According to ML-DD-RSH-CAM, a substitutional antimony impurity at the tin site in MgSnN₂ (magnesium tin nitride) (space group Pna2₁) (remark: further charges may be stable) has a (0/+) donor level above the valence band of 2.70 eV.
According to ML-r²SCAN, the potassium magnesium fluoride KMg₂F₅ (space group Cmcm) has a static dielectric constant κ of 6.10.
According to ML-r²SCAN, the magnesium indium gallium nitride Mg₃In₂Ga₃N₇ (space group I4̄2m) has a formation energy of -0.62 eV/atom.
At the ML-r2SCAN+rVV10 with HSE06 band edges level, the InF₃ (011̄2)/MgSe (100) interface shows a VBO (InF₃ relative to MgSe) of -5.06 eV.
At the ML-HSE06 with spin–orbit coupling level, an AlPSb (Sb fraction 0.75)/In₀.₃₇₅Al₀.₆₂₅As₀.₈₁₂₅Sb₀.₁₈₇₅ heterostructure, coherently strained to (001)-oriented ZnTe (remark: this method failed a lab check) shows a VBO (AlP₀.₂₅Sb₀.₇₅ relative to In₀.₃₇₅Al₀.₆₂₅As₀.₈₁₂₅Sb₀.₁₈₇₅) of 0.13 eV.
At the ML-r²SCAN level, amorphous Ta₈₁Cu₁₀Ti₉ (remark: a learned potential made the glass; the modulus is about 15% above a fully relaxed glass's) shows a tensile modulus of 128 GPa.
At the ML-r²SCAN level, Zr₆Sb₂P (space group P6̄2m) shows a compression modulus of 126 GPa.
According to ML-r2SCAN+rVV10 with HSE06 band edges, rock salt-type LiCl (110) covered by Ag (111) has a φBn of 3.94 eV.
At the ML-r²SCAN level, a (110) slab of ScTaO₄ (scandium orthotantalate) (space group P4̄2₁m) shows a valence band maximum below the vacuum level of 7.75 eV.
According to ML-r2SCAN+rVV10, amorphous In25Ge16S5Se54 (remark: a learned potential made the glass) has a density ρ of 5.10 g cm⁻³.
At the ML-r2SCAN+rVV10 level, amorphous Sn83Al17 oxide (remark: a learned potential made the glass) shows a density ρ of 6.18 g cm⁻³.
At the ML-HSE level, LiIn7Ga7CoO23 (space group P63) shows a predicted bandgap of 3.39 eV.
At the ML-r²SCAN level, a (110) slab of Zn-Al-Ga compound Zn₁₁Al₃Ga₄ (space group Fm3̄m) shows a surface energy γ of 0.70 J/m2.
At the ML-r2SCAN+rVV10 level, amorphous Ni45H55 at 1.944 g/cm³ (remark: a learned potential made the glass) shows a formation energy relative to the pure elements of 0.09 eV/atom.
At the ML-r²SCAN level, the SrSi₃TeP₂O₁₁ (101̄) surface (space group Pc) shows a valence band maximum below the vacuum level of 6.20 eV.
At the ML-r²SCAN level, crystalline Pt₃W on an a-HfO₂ substrate, with 2 interfacial O atoms per nm² (remark: a learned potential made the glass; this method failed a lab check) shows an effective work function of 5.02 eV.